Estimates, from a fitted model

ML-estimated characteristic Debye temperature [K]
Lu₄MgIr | 198
Sc₀.₃Nb₀.₇Fe₂ | 441
CeSn2Mo2C | 282
TiPd₂Al | 256
ONi2Ge | 324
Sr₃Ir₄Si₁₃ | 367
Co2Os2O7 | 450
Ga6Rh | 301
GdMg4Ni4Rh2W8 | 283
NdFeSbO | 279
YPdSi₃ (#107) | 403
Ca₂Fe₂Sn₂O₉ | 511
LaB₂Ni₂ | 379
HoSePd | 215
CuOs₂O₆ | 441
As2Se | 228
TiNbPS₃ | 421
MgAgP | 324
YNiN₃ | 477
La₀.₇₈Pb₀.₂₂MnO₃ | 431
Hf2CTe | 332
Au₂Co₃Si | 288
Sr0.82Ca0.18PPd3 | 232
SrBi₂Ir | 159